Surrogate-model predictions

β-Si3N4, interstitial Cr atom with charge 0 by surrogate HSE06 → energy barrier for diffusion (excluding formation) 0.43 eV
Y2O3 [Ia-3], Co migration by the interstitial mechanism, bixbyite, charge +3 by surrogate HSE06 → long-range migration barrier 1.86 eV
GaSb [F-43m], +1 state of Si on the Ga site paired with a Ga vacancy, zinc-blende by estimated r2SCAN → migration barrier 1.86 eV
zinc-blende ZnSe, interstitially diffusing Cr, q = +1 by ML-r2SCAN → activation energy for migration 0.45 eV
Si2N2O [Cmc21], fluorine migration by the interstitial mechanism, orthorhombic, charge +1 by ML-estimated HSE06 → activation energy for migration 1.73 eV
MgO [Fm-3m], -1 state of Cl interstitial, rock-salt by ML-estimated HSE06 → migration barrier 1.41 eV
TaN [P-6m2], Ta-site Be with an adjacent Ta vacancy, WC-type by ML-predicted r2SCAN → migration energy 2.88 eV
anatase titanium dioxide, interstitial vanadium diffusion, charge state +2 by estimated r2SCAN → migration barrier 1.19 eV
Ag, vacancy-assisted K on Ag sites (with V_Ag), fcc by estimated r2SCAN → migration barrier 1.07 eV
SiC, S_C bound to a nearest-neighbour C vacancy carrying total charge -2, 4H by surrogate r2SCAN → migration barrier 3.81 eV
wurtzite AlN, O atom at an interstitial site in charge state +2 by surrogate HSE06 → activation energy for migration 2.35 eV
In2O3 [Ia-3], C on interstitial sites carrying total charge 0, bixbyite by surrogate HSE06 → diffusion barrier 2.25 eV
BAs, mobile interstitial Sb in charge state +1, zinc-blende by surrogate r2SCAN → migration barrier 1.85 eV
α-Al2O3, diffusing Cd interstitials [0] by ML-estimated r2SCAN → activation energy for migration 1.28 eV
Ga2O3, Pt on interstitial sites [+1], β-phase by ML-r2SCAN → migration barrier 0.58 eV
ZrO2 [P21/c], migration of interstitial boron, monoclinic, charge +1 by ML-estimated r2SCAN → migration barrier 1.3 eV
GeO2, interstitial Mo atoms with charge +3, rutile by estimated HSE06 → kinetic barrier to long-range diffusion 1.64 eV
rhombohedral LaAlO3, Si in interstitial configuration with charge 0 by surrogate r2SCAN → migration barrier 1.43 eV
La2O3 [P-3m1], +3 state of Ta in interstitial configuration, hexagonal by ML-predicted r2SCAN → migration energy 1.81 eV
wurtzite GaN, interstitially diffusing Mo [+4] by ML-HSE06 → migration energy 1.82 eV
C [Fd-3m], interstitial Sb atoms in the +1 charge state, diamond-cubic by ML-predicted HSE06 → migration enthalpy 5.68 eV
ZrSiO4, interstitially diffusing As with charge +3, zircon-type by ML-r2SCAN → migration barrier 1.29 eV
SiO2 [P3221], P on the O site paired with a O vacancy in charge state +1, α-quartz by ML-predicted r2SCAN → migration barrier 4.02 eV
AlAs [F-43m], interstitial Ru diffusion, zinc-blende, charge +4 by estimated r2SCAN → activation energy for migration 2.03 eV
zinc-blende GaAs, -1 state of interstitial Re by ML-predicted HSE06 → hopping barrier for long-range diffusion 1.2 eV
YF3 [Pnma], interstitial Cd carrying total charge 0, orthorhombic by surrogate HSE06 → migration barrier 0.54 eV
zinc-blende ZnS, Al interstitial with charge +3 by ML-predicted r2SCAN → long-range migration barrier 1.55 eV
SnO2 [P42/mnm], Co migration by the interstitial mechanism, rutile, charge 0 by ML-HSE06 → rate-limiting migration barrier 0.3 eV
HfSiO4 [I41/amd], Mn interstitial [0], zircon-type by ML-predicted r2SCAN → migration barrier 0.46 eV
Ge [Fd-3m], migration of interstitial Ti, diamond-cubic, charge +4 by surrogate r2SCAN → migration enthalpy 1.26 eV
bulk 2H-WSe2, interstitial Cr atoms, q = 0 by estimated r2SCAN → migration enthalpy 1.2 eV
fluorite CaF2, Ta_Ca–V_Ca pair with charge -2 by ML-r2SCAN → hopping barrier for long-range diffusion 2.46 eV